Values estimated by a neural network (not simulated directly):

compound; symmetry; system; theory; remark; result
amorphous Sb19Ge12As5Se64; -; -; ML-r²SCAN+D3; a learned potential made the glass; energy of formation (E_form) -0.16 eV/atom
Ra3SrO4; Cmmm; -; ML-HSE; -; optical dielectric constant 3.75
Zn2Ir5Sn; Pbam; neutral Zn vacancy, at the Zn-rich extreme; ML-r²SCAN; -; defect formation energy 1.93 eV
breathing pyrochlore CuInCr4Se8; -; 300 K; ML-r²SCAN; -; lattice contribution to thermal conductivity in the isotopically pure limit 8.2 W/(m·K)